Machine-learned estimates follow: all values approximate what the named method would give, and none is a calculation or measurement. Some random noise has been added.

If ML-predicted r2SCAN is used for one F atom in an interstitial position at the Nb₂O₅/Si(001) interface (remark: an idealized interface; a learned potential made the glass), the resulting best-site segregation energy (interface minus semiconductor interior) is -1.9 eV.
Using ML-predicted r2SCAN+rVV10, we find that the film-substrate work of separation (including relaxation, with the impurity remaining on the surface where it is more stable) for Ta₃N₅(110) covered first with 9.8 atoms of S per square nanometre and then with Cu(001) (remark: this method failed its lab check) is 0.73 J/m2.
Q: What is the ML-predicted r2SCAN+rVV10 relaxed interfacial work of separation for the Cu(111)-on-ZrO2-terminated BaZrO₃(001) interface carrying 1.9e14 B atoms per square centimetre (remark: this method failed a lab check: a work of adhesion's change between two substrates)? A: about 1.8 J/m2.
The predicted pairing energy (neutral defects, isolated defects minus complex) for the S-Nb pair (S(C)–Nbᵢ) in 3C-silicon carbide, using ML-predicted HSE06, is 0.25 eV.
For the relaxed work of separation (impurity left on the energetically preferred surface) of Ru(0001) on baddeleyite-structured HfO₂(001) with P at 0.77 monolayer coverage between them (remark: not checked against measurements), ML-predicted r2SCAN yields about 0.3 J/m2.
